Surrogate-model predictions for possibly hypothetical materials (not first-principles results)

InGaAs (62.5% In)–InAsP (81.25% P) heterointerface (substrate: InP(110)) | ML-HSE06 + SOC (remark: this method failed a lab check) | CBM of InAs0.1875P0.8125 relative to In0.625Ga0.375As: 0.3 eV
In0.1875Al0.625Ga0.1875As–In0.3125Al0.6875As0.125P0.875 heterointerface (substrate: GaAs(001)) | ML-HSE06 + SOC (remark: this method failed a lab check) | CBM of In0.3125Al0.6875As0.125P0.875 relative to In0.1875Al0.625Ga0.1875As: -0.3 eV